Task: estimate the ML-r²SCAN+rVV10 result for BaCaGaGeN (P21/m).
Answer: zero-point energy 35.5 meV per atom

Task: estimate the ML-r2SCAN result for In6Mn2Y3La3Ge4 (I-4m2).
Answer: lowest energy among non-FM spin configurations, referenced to FM -33 meV per magnetic atom

Q: What does ML-r2SCAN give for Ta6CaSr2Ba9O27 (P-3m1)?
A: The position of the strongest infrared absorption band is 306 1/cm.

Task: estimate the ML-r2SCAN result for ZrTiZn4 (F-43m).
Answer: absorptive part of the interband relative permittivity at 1.25 eV 32.0

Q: What does ML-r2SCAN give for La4Sn (P-421c)?
A: The net magnetic moment μ is 0.006 Bohr magnetons per atom.

Q: What does ML-r2SCAN give for Sc4TaPb5 (Immm)?
A: The Debye-averaged speed of sound is 2.12 km/s.

Q: What does ML-r2SCAN give for Ir5Co (I4/mcm) (remark: probably metallic, and in good metals electrons carry most of the heat)?
A: The amorphous limit of the lattice thermal conductivity is 1.14 W/mK.

Q: What does ML-r2SCAN give for GaRhO (R-3m)?
A: The density is 8.14 g/cc.

Task: estimate the ML-HSE06 result for Ba2SeTe (P4/nmm).
Answer: electronic polarizability 22.6 Å³ per formula unit

Q: What does ML-r2SCAN give for Ba2Ge2Si (C2/m)?
A: The product of resistivity and electron mean free path along the least favourable axis is 89 ×10⁻¹⁶ Ω m².

Task: estimate the ML-r²SCAN shifted to the HSE06 gap result for MnCaSiS4 (I-4).
Answer: E_onset (direct absorption, α = 10/μm) 4.35 eV

Q: What does ML-r2SCAN give for Nb4Ta3Cr (R3m)?
A: The reflectivity (450 nm) is 54.4 %.

Task: estimate the ML-r2SCAN result for HgCuNa6Ge2SbS11 (P-4m2).
Answer: piezoelectric voltage constant g_33 maximized over crystal orientation 122 mV m/N

Q: What does ML-r²SCAN+rVV10 give for CdRb4Cl6 (P63mc)?
A: The E_CB2 − E_CB1 is 0.64 eV.

Q: What does ML-r²SCAN+rVV10 give for CuAl2Rb3GeAsSe5 (Pm)?
A: The volume per atom is 28.5 Å³/atom.

Q: What does ML-r²SCAN shifted to the HSE06 gap give for PbCaGe2O7 (Cmcm)?
A: The RI at 589 nm is 1.99.